1. CaMgAs2Se6 [R3]: ML-r2SCAN and r2SCAN+rVV10 high-frequency dielectric constant ε_∞ 6.82
2. Ba on AlN(0001): ML-r2SCAN energy per unit interface area 1.52 J m⁻²
3. Cd2Mg3AgAs4 [P-3m1], neutral Cd vacancy, Cd-rich limit: ML-r2SCAN E_f 1.28 eV
4. Sr2Zn4Mo2Pt [Pnnm]: ML-r2SCAN plasma energy 2.67 eV
5. Fm-3m CaF2(111) on P63mc PbI2(0001) [4H polytype]: ML-r2SCAN+rVV10 with HSE06 band edges valence band step from the substrate to the film -3.05 eV
6. C6H6CaCl2N2O [Pc]: ML-r2SCAN ε_s 4.71
7. B–C–H glass (43 at.% B, 33 at.% C and 24 at.% H, mass density 2.203 g cm⁻³): ML-r2SCAN (remark: a learned potential made the glass) static relative permittivity 11.0
8. CoRu4Cu2Te [R-3m]: ML-r2SCAN plasma energy 3.80 eV
9. K8Ba7RaPt8S8 [P3m1]: ML-r2SCAN+rVV10 hole effective mass 1.91 mₑ
10. Mg2Cu2OF6 [Fd-3m]: ML-r2SCAN+rVV10 ΔE_f -2.68 eV/atom
11. Sc2S3 [C2/m], (10-1) surface, from the bulk band edges: ML-r2SCAN ionisation energy 5.86 eV
12. Mg2ZrTaBi3O11 [P2_12_12_1]: ML-r2SCAN electronic contribution to the dielectric constant from r2SCAN 5.09
13. I222 Ag2BaSnS4(001) on P4/nmm NdSF(001): ML-r2SCAN+rVV10 with HSE06 band edges (remark: 4f levels left out) valence band step from the substrate to the film 1.63 eV
14. Rh3Ru on amorphous HfSiO4: ML-r2SCAN (remark: a learned potential made the glass; this method failed a lab check) effective metal work function 4.86 eV
15. Co3Ca/a-SiO2: ML-r2SCAN (remark: a learned potential made the glass) rigid work of separation 1.94 J m⁻²
16. Ag2PbP2O7 [P-1]: ML-r2SCAN ΔE_f -1.76 eV/atom
17. Ir [Fm-3m], dilute Co solute: ML-r2SCAN solution enthalpy referenced to the pure solute element 0.12 eV
18. LiCoP [Pnma]: ML-r2SCAN B_0 106 GPa
19. β-(Al0.25Ga0.75)2O3/β-(Lu0.75Sc0.25)2O3 heterostructure, strained to β-Ga2O3 (010): an ML model of a dielectric-dependent hybrid + SOC (remark: this method failed a lab check) valence band step from the second layer to the first layer -0.57 eV
20. AlSb/Cd0.375Mg0.625Se0.8125Te0.1875 heterostructure, strained to GaSb (110): ML-HSE06 + SOC (remark: this method failed a lab check) conduction band step from the first layer to the second layer -0.74 eV
21. Ti5GaGe3 [P63/mcm], (10-10) surface: ML-r2SCAN E_surf 1.74 J m⁻²
22. GeSbSe4 [C2/m]: ML-r2SCAN+rVV10, quasi-harmonic to first order α_V/3 at 300 K (r2SCAN) 15.2 ppm/°C
23. Zn0.57In0.32Sn0.11O1.27 glass: ML-r2SCAN+rVV10 (remark: a learned potential made the glass) elastic modulus 104 GPa
24. SiZrAlOxNy glass (Si:Zr:Al = 86:8:6, O:N = 53:47): ML-r2SCAN+rVV10 (remark: a learned potential made the glass) formation energy -2.04 eV/atom